{"formula": "Si3N4", "sg": "I-43d", "xc": "ML-r2SCAN meta-GGA", "Debye temperature of the mean phonon frequency [K]": 1210}
{"formula": "La₃Sb", "sg": "P6₃/mmc", "xc": "ML-r2SCAN meta-GGA", "Debye temperature of the mean phonon frequency [K]": 157}
{"formula": "Sb₃AsS₆", "sg": "R3m", "xc": "ML-r2SCAN+rVV10", "Debye temperature of the mean phonon frequency [K]": 323}
{"formula": "AuIn₃Te₅", "sg": "R3", "xc": "ML-r2SCAN+rVV10", "Debye temperature of the mean phonon frequency [K]": 190}
{"formula": "GdPt₃C", "sg": "Pm3̄m", "xc": "ML-r2SCAN meta-GGA", "Debye temperature of the mean phonon frequency [K]": 325}
{"formula": "BaSrSc₂F₁₀", "sg": "I4/mmm", "xc": "ML-r2SCAN meta-GGA", "Debye temperature of the mean phonon frequency [K]": 508}
{"formula": "Ce₄N₂Te₃", "sg": "C2/m", "xc": "ML-r2SCAN meta-GGA", "Debye temperature of the mean phonon frequency [K]": 308}
{"formula": "BTe", "sg": "R3̄m", "xc": "ML-r2SCAN+rVV10", "Debye temperature of the mean phonon frequency [K]": 685}